Surrogate-model predictions

| crystal | space group | case | method | migration barrier [eV] |
|---|---|---|---|---|
| SiC | F-43m | Ti on interstitial sites with charge 0, 3C | ML-estimated r2SCAN | 2.13 |
| ZrO2 | P21/c | vanadium migration by the interstitial mechanism, monoclinic, charge +2 | surrogate DFT-r2SCAN | 2.68 |